Estimates, from a fitted model

Columns: ML-estimated bulk modulus B [GPa]; ML-estimated thermal conductivity [W m⁻¹ K⁻¹]; ML-estimated Debye temperature [kelvins]; ML-estimated volume per atom [Å³]; ML-estimated formation enthalpy [eV/atom]
Cr₂CS = 171, 7.7, 560, 11.03, -0.45
Ga4C = 88, 11.0, 360, 16.51, 0.01
Ba₀.₉₂Ni₄Sb₆.₄Sn₅.₆ = 86, 16.6, 270, 23.2, -0.33
Tl2Se0.5S0.5 = 18.0, 0.51, 110, 30.0, -0.33
Fe0.57Mn0.43 = 123, 14.2, 430, 12.21, -0.03
Ti3Mn3O = 163, 4.21, 460, 12.94, -0.98
AsF₃ = 9.1, 1.29, 190, 16.48, -2.19
Cs₂Sb₂Ru = 18.2, 0.91, 120, 39.1, -0.40